crystal & space group & case & theory & remark & result \\
\hline
BaSrInF₇ & Pnma, no. 62 & - & ML-DFT-r2SCAN & - & ΔEf -3.65 eV per atom \\
arsenene monolayer on an Ag (100) electrode & - & - & ML-r²SCAN+rVV10 with HSE06 band edges & this method failed a lab check & φBn 0.55 eV \\
Ni₃Sn₄/diamond (111) Schottky junction & - & - & ML-r²SCAN with HSE06 band edges & this method failed a lab check & φBn 4.22 eV \\
MgAsAu & Pnma & (001) surface & ML-RPBE & - & RPBE adsorption energy of H 0.21 eV \\
BAs₃N₆ & P2₁/c, no. 14 & - & ML-DFT-r2SCAN & - & hole effective mass 2.35 m0 \\
ordered Ga₀.₅In₀.₅As & I4̄2d, no. 122 & indium interstitial, defect formation energy minimized over growth conditions & ML-r²SCAN with HSE06 band edges & further charges may be stable & formation energy with the Fermi level at midgap 2.50 eV \\
amorphous Ni₅₃Fe₃₅P₁₂ & - & - & ML-DFT-r2SCAN & a learned potential made the glass; the modulus is about 15% above a fully relaxed glass's & elastic modulus (E) 129 GPa \\
Pt₄Pd & R3̄m, no. 166 & - & ML-DFT-r2SCAN & - & shear modulus G 61 GPa \\
Y₆Nb₂C₇ & C2/m, no. 12 & (221) surface plane & ML-DFT-r2SCAN & - & workfunction 3.14 eV \\
junction between In₀.₈₇₅Ga₀.₁₂₅As and Ge on In₀.₂₅Ga₀.₇₅As(110) & - & - & ML-HSE06 + spin-orbit coupling & this method failed a lab check & valence band offset (first layer relative to the second layer) -0.31 eV \\
crystalline Ti₃TaN₄ gate on a-HfO₂, with 4.5 interfacial O atoms per nm² & - & - & ML-DFT-r2SCAN & a learned potential made the glass & unrelaxed Wad 4.66 J m⁻² \\
Ba₂Ge₂C₃ & I4/mcm, no. 140 & - & ML-DFT-r2SCAN & - & unscreened plasma frequency 2.56 eV \\
Ag₂HgZn₂ & P4/mbm, no. 127 & - & ML-r²SCAN+rVV10, from the Fermi surface & - & average plasma frequency ωp 6.36 eV \\
Ba₂Zn₅ & Cmmm, no. 65 & - & ML-DFT-r2SCAN & - & bulk elastic modulus 34.0 GPa \\
Y₃Pt₄Si₂ & C2/m, no. 12 & (001) surface plane & ML-DFT-r2SCAN & - & specific surface energy 1.42 J m⁻² \\
Ca6MnO8 & Fm-3m & - & ML-r²SCAN+U & without LO-TO splitting & highest phonon wavenumber at q = 0 (without LO–TO splitting) 535 cm⁻¹ \\